ruthenium (No. 194), tantalum dissolved at low concentration by ML-DFT (r2SCAN) => solution energy relative to the elemental solute -0.71 eV
Rb<sub>2</sub>AgSbTe<sub>4</sub> (No. 70) by ML-r²SCAN+rVV10 => estimated energy gap 0.36 eV
largely disordered RuZr on amorphous HfO2 by ML-DFT (r2SCAN) (remark: a learned potential made the glass) => work of separation W<sub>sep</sub> without relaxation 3.89 J/m2
melt-quenched amorphous Ti<sub>0.52</sub>Si<sub>0.39</sub>Sc<sub>0.09</sub>O<sub>x</sub> by an ML model of a learned potential => ρ 3.24 g/cm3
Fe2Ru (I4/mmm), (001) surface by ML-DFT (r2SCAN) => work function Φ 3.84 eV
melt-quenched amorphous BSiO<sub>x</sub> (B:Si = 77:23) by ML-r²SCAN with HSE06's shift (remark: a learned potential made the glass; this method failed a lab check) => estimated E<sub>Tauc</sub> 8.06 eV
UAg<sub>2</sub>Cs<sub>2</sub>Se<sub>4</sub> (No. 12) by ML-hybrid DFT (HSE06) => estimated energy gap 1.92 eV
junction between gallium arsenide and MgS<sub>0.5625</sub>Se<sub>0.1875</sub>Te<sub>0.25</sub> grown on GaAs<sub>0.8125</sub>P<sub>0.1875</sub>(110) by ML-HSE06 with spin–orbit coupling (remark: this method failed a lab check) => conduction band step from GaAs to MgS<sub>0.5625</sub>Se<sub>0.1875</sub>Te<sub>0.25</sub> 0.26 eV
Y4PtTeS2 (P2/m), (112) surface by ML-DFT (r2SCAN) => work function Φ 3.04 eV
GeTi3O8 (P-1) by ML-DFT (r2SCAN) => electronic contribution to the dielectric constant from r2SCAN 6.00
orthorhombic platinum silicide (011)/trigonal MgAl<sub>2</sub>C<sub>2</sub>(10-11), fit 2 by ML-r²SCAN+rVV10 with HSE06 band edges (remark: this method failed a lab check) => n-type Schottky barrier height 1.63 eV
Al<sub>2</sub>BiO<sub>2</sub> (No. 139), (001)-oriented surface by ML-DFT (r2SCAN) => surface energy γ 0.81 J/m2
Ni<sub>3</sub>NF<sub>3</sub> (No. 221) by ML-r²SCAN+U => bulk modulus B 161 GPa
Ca<sub>2</sub>MgO<sub>3</sub> (calcium magnesium oxide) (No. 71) by ML-PBEsol+U (remark: without LO-TO splitting) => maximum zone-center phonon frequency (no LO-TO splitting) 479 cm-1
amorphous SiO2/HfO2 with an oxide layer of 75% Mg and 25% Zr by ML-DFT (r2SCAN) (remark: a learned potential made the glass; this method failed a lab check; the HfO2 is largely crystalline) => shift in threshold voltage -0.279 V
germanium selenide (No. 62), Bi-for-Ge substitution by ML-r²SCAN+rVV10 with HSE06 band edges (remark: further charges may be stable) => (0/1-) thermodynamic transition level above the valence band edge 1.14 eV
magnesium gallate (No. 74), N-for-O substitution by ML-r²SCAN with HSE06 band edges (remark: further charges may be stable) => (0/1-) thermodynamic transition level above the valence band edge 2.51 eV
CuGa2C8N8 (C2/m) by ML-r²SCAN+rVV10 => bulk modulus B 25.2 GPa
CaMnP4O12 (C2/c) by ML-r²SCAN+U => bulk modulus B 48.7 GPa
Li<sub>3</sub>GdY<sub>2</sub>H<sub>6</sub>O<sub>3</sub>(100) surface (No. 62) by ML-DFT (r2SCAN) => ionization potential 4.90 eV
La<sub>3</sub>Pd<sub>4</sub>Ge<sub>4</sub> (lanthanum palladium germanide) (No. 71), interchange of one Ge atom and one Pd atom, charge: 0 by ML-DFT (r2SCAN) => energy cost of swapping two nearby atoms 0.61 eV
sodium hexafluoroantimonate (No. 148), Mn-for-Sb substitution by ML-hybrid DFT (HSE06) (remark: further charges may be stable) => (1+/0) thermodynamic transition level above the valence band edge 1.14 eV
Y2Mo3O12 (Pba2), interstitial H by ML-r²SCAN with HSE06 band edges (remark: further charges may be stable) => (1+/0) thermodynamic transition level above the valence band edge 4.04 eV
Hf<sub>4</sub>Cd<sub>2</sub>Ni<sub>16</sub>BP (No. 47) by ML-DFT (PBEsol) => estimated energy gap 0.00 eV